Machine-learning estimates for known or invented materials (not calculations).

[ML-DFT (r2SCAN)] Ni8ScCa3 (R3m): interband imaginary permittivity ε″ at 0.5 eV = 72
[ML-DFT (r2SCAN)] Y3Zn4GaCuAu8 (Cmcm): interband imaginary permittivity ε″ at 0.5 eV = 118
[ML-DFT (r2SCAN)] RuMn4Nb (P4mm): interband imaginary permittivity ε″ at 0.5 eV = 65
[ML-r2SCAN+rVV10] Bi8Ga7AlMn24 (P-42m): interband imaginary permittivity ε″ at 0.5 eV = 54
[ML-DFT (r2SCAN)] Sr4Fe2Ge6PdPt7 (P3): interband imaginary permittivity ε″ at 0.5 eV = 66
[ML-DFT (r2SCAN)] BaCo6As4 (P-6m2): interband imaginary permittivity ε″ at 0.5 eV = 45
[ML-DFT (r2SCAN)] ScCo3Sb2Ir5 (P4mm): interband imaginary permittivity ε″ at 0.5 eV = 48
[ML-DFT (r2SCAN)] AlY (Pbcm): interband imaginary permittivity ε″ at 0.5 eV = 57
[ML-DFT (r2SCAN)] Ru5GaGe4 (P4/mmm): interband imaginary permittivity ε″ at 0.5 eV = 31
[ML-r2SCAN+rVV10] Al2Mn4Ta10Tm5S30 (Cmmm): interband imaginary permittivity ε″ at 0.5 eV = 5
[ML-DFT (r2SCAN)] RhV2Zn3Ga3 (P-62m): interband imaginary permittivity ε″ at 0.5 eV = 45
[ML-DFT (r2SCAN)] Sn6InLa3 (Cmmm): interband imaginary permittivity ε″ at 0.5 eV = 89
[ML-DFT (r2SCAN)] Pt4BaCa2Si4 (Immm): interband imaginary permittivity ε″ at 0.5 eV = 57
[ML-DFT (r2SCAN)] Ga18CaBaSi2Ge2 (R-3m): interband imaginary permittivity ε″ at 0.5 eV = 115
[ML-DFT (r2SCAN)] Sm3Y10Rh5 (P1): interband imaginary permittivity ε″ at 0.5 eV = 71
[ML-DFT (r2SCAN)] NbIn9Mg2 (P4/mmm): interband imaginary permittivity ε″ at 0.5 eV = 164
[ML-DFT (r2SCAN)] Ca2ScNbF4 (P2/m): interband imaginary permittivity ε″ at 0.5 eV = 3.1
[ML-DFT (r2SCAN)] PdNdSi3 (I4mm): interband imaginary permittivity ε″ at 0.5 eV = 41
[ML-DFT (r2SCAN)] ZnAu4Pt (C2/m): interband imaginary permittivity ε″ at 0.5 eV = 54
[ML-DFT (r2SCAN)] YIrIn2B (P4/mmm): interband imaginary permittivity ε″ at 0.5 eV = 22
[ML-DFT (r2SCAN)] BaNiSi (Pnma): interband imaginary permittivity ε″ at 0.5 eV = 41
[ML-DFT (r2SCAN)] Ni6BBi2 (P-62m): interband imaginary permittivity ε″ at 0.5 eV = 56
[ML-DFT (r2SCAN)] In2IrNiAu (P4/nmm): interband imaginary permittivity ε″ at 0.5 eV = 72
[ML-r2SCAN+U] Ni2BiO4 (Fd-3m): interband imaginary permittivity ε″ at 0.5 eV = 14